Properties predicted by machine learning for possibly hypothetical materials:

Crystal  Space group  Case  Theory  Remark  Result
Sc2Os2C3  C2/m  -  ML-DFT (r2SCAN)  -  bulk elastic modulus 207 GPa
tetragonal Ga6TiY  I4mm  -  ML-DFT-PBEsol  -  predicted VBM–CBM gap 0.0 eV
TiSnO4  Cm  Mn on Sn's site  ML-DD-RSH-CAM  further charges may be stable  (0/+1) level relative to the valence band maximum 0.6 eV
orthorhombic CdSiAsP  I2_12_12_1  substitutional copper on the cadmium site (Cu_Cd)  ML-hybrid DFT (HSE06)  further charges may be stable  (-1/0) level relative to the valence band maximum 0.3 eV
hexagonal AlB(0001) slab  P6_3/mmc  -  ML-DFT (r2SCAN)  -  electron work function 4.4 eV
monoclinic Bi5InPd2  Cm  -  ML-r2SCAN+rVV10  -  rigidity modulus 14 GPa
InGaSb2(100) [P-4m2] [zincblende (110)]/GeTe(100) [Fm-3m]  -  -  ML-r2SCAN+rVV10 with HSE06 band edges  -  hole barrier from InGaSb2 into GeTe -0.2 eV
orthorhombic In5Ho3(131) slab  Cmcm  -  ML-DFT (r2SCAN)  -  electron work function 3.9 eV
orthorhombic PtCdBaBr6Cl2(100) slab  C222_1  -  ML-DFT (r2SCAN)  -  surface formation energy 0.1 J/m²
BaSnO3(100) [Pm-3m] with an In(101) [I4/mmm] overlayer, fit 3  -  -  ML-r2SCAN+rVV10  this method failed a lab check  ideal work of separation 1.3 J/m²
A15 wolfram  -  dilute limit of Ag doping  ML-DFT (r2SCAN)  -  enthalpy of dissolution of the solute from its elemental form 2.4 eV
rhombohedral V4SnSe8  R3m  -  ML-DFT (r2SCAN)  -  total (electronic + ionic) dielectric constant 16
Cu2CoO2(BO3)  P21/c  -  ML-r2SCAN+U  -  hole effective mass mp* 5 m_e
rhombohedral Ga2ZnLa4  R-3m  -  ML-DFT (r2SCAN)  -  bulk elastic modulus 44 GPa
cubic Cd3BeMn3BaS8  Pa-3  -  ML-hybrid DFT (HSE06)  -  predicted VBM–CBM gap 2.8 eV
amorphous 46HfO2–28TiO2–17SiO2–9ZrO2 (mol%)  -  -  ML-DFT (r2SCAN)  a learned potential made the glass  total dielectric constant (electronic + ionic) 17
tetragonal Y4GeSe3  I4/mmm  -  ML-HSE06 with spin-orbit coupling  -  predicted VBM–CBM gap 0.0 eV
Zr3AlN(010) [Cmcm] with an InSe(0001) [P6_3/mmc] overlayer  -  -  ML-r2SCAN+rVV10  this method failed a lab check  ideal work of separation 2.6 J/m²
monoclinic Ca3CdO8  P2  -  ML-DFT (r2SCAN)  -  me* 1.9 m_e
triclinic Sr(HSeO3)2·H2O  P-1  evaluated at temperature T = 300 K  ML-DFT (r2SCAN)  -  lattice thermal conductivity κ_pure of isotopically pure material 1.5 W/mK
RhGa–InAlAs2(001) interface  -  -  ML-DFT (r2SCAN)  -  interface energy 0.9 J/m²
RbCdGeAs2  P-1  As vacancy  ML-DD-RSH-CAM  further charges may be stable  (-1/0) level relative to the valence band maximum 1.0 eV
orthorhombic In6Fe  Cmcm  pair of In_Fe and Fe_In antisite defects, charge: 0  ML-DFT (r2SCAN)  -  defect formation energy E_form of a closely spaced antisite pair 1.2 eV
Tl4Sc3YS8  P41  -  ML-r2SCAN+rVV10  -  hole effective mass mp* 0.4 m_e